Estimates, from a fitted model

For each compound: ML-estimated highest optical phonon frequency [cm⁻¹]; ML-estimated bulk modulus [GPa]; ML-estimated Young's modulus [gigapascals]; ML-estimated volume per atom [Å³]
SnCa₄Se₃O₁₅, 905, 74, 77, 13.50
PtC₂ (Pa3̄, cubic), 1220, 226, 274, 10.76
Sr₅P₃, 240, 41.9, 55, 30.5
Ge6Bi4RuO20, 924, 60, 84, 14.19